A machine-learned model estimated all of the following values to approximate the stated functional; they are not calculations or measurements. Some random noise has been added.

With exchange and correlation described by surrogate r2SCAN+rVV10, the work of separation after relaxation for molybdenum disilicide-structured MoSi2 (110) covered first with a sheet density of 1.1e15 Mg atoms per cm² and then with Bi (0001) (remark: this method has passed no lab check, and failed one on pairs that react) is 0.86 J/m^2.
If you need the association energy (neutral pair from neutral constituents, positive if bound) for O(Si)–Pd(Si) in diamond cubic Si, surrogate HSE06 hybrid DFT gives 2.0 eV.
Evaluating the binding energy (positive if they attract) (between neutral defects) for the Ti_Ga–N_i complex in CuAu-I ordered InGaAs2 (P-4m2, tetragonal, atomically ordered alloy) with surrogate HSE06 hybrid DFT gives about 2.6 eV.
Entry for the Ti_i defect at the interface between CaGe2 (CaSi2 type) and Si (111) (remark: an idealized interface): surrogate r2SCAN meta-GGA energy of segregation (dopant at the optimal interface site minus dopant in the semiconductor) = -0.5 eV.
For Br on O's site next to Ni on Sc's site in cubic Sc2O3 (Ia-3), surrogate HSE06 hybrid DFT gives the binding energy E$_{b}$ for neutral defects (energy released on pairing) as 2.5 eV.
If you need the separation energy per unit area (after relaxation, impurity kept on the side that minimizes the energy) for the interface between NiAl (110) and CrB-structured VB (101) containing 3.0e14 Mg atoms per square centimetre (remark: this method has passed no lab check, and failed one on pairs that react), surrogate r2SCAN+rVV10 gives 2.65 J/m^2.
System: the Pb (001)-on-tugarinovite-structured WO2 (111) interface carrying 1.8e14 B atoms per square centimetre (remark: not checked against measurements); functional: surrogate r2SCAN meta-GGA; relaxed adhesion energy (work per area to split the interface, minimized over which surface keeps the impurity): about 0.44 J/m^2.
Note that the surrogate HSE06 hybrid DFT trap binding energy (last interstitial only, all species neutral, positive if trapped) for one Zr atom in an interstitial position trapped by a cluster of two Sb substituted next to a vacancy in Si is about 2.37 eV.
For the E_bind (neutral defects, positive = bound) of rhenium substituting for silicon complexed with scandium in an interstitial position in zinc blende Si0.5Ge0.5 (No. 216, ordered mixed crystal), surrogate HSE06 hybrid DFT yields 2.35 eV.
Based on surrogate HSE06 hybrid DFT, the binding energy (energy released on pairing) for neutral defects for Ta on Si's site next to interstitial Al in zinc-blende SiGe (F-43m, an ordered alloy) is estimated at about 1.62 eV.
